Estimates, from a fitted model

# ML-estimated formation enthalpy [eV/atom]; ML-estimated bulk modulus B [GPa]; ML-estimated highest zone-centre phonon frequency [meV]; ML-estimated hardness [GPa]
Ni0.8OZn0.2 [Fm-3m] | -1.36 186 62 6.4
Pt0.85Ni0.15H1.96 | 0.04 115 190 3.50
KN | -0.13 21.1 170 1.06
CrCu | 0.10 135 32 3.54
DyF6NaRb2 | -3.60 38.3 59 1.39
MnO4Si | -2.41 82 120 12.7
B2O4Pt [I-42d, No. 122] | -2.02 221 140 18.8
CdMn6Si11 | -0.24 139 58 10.4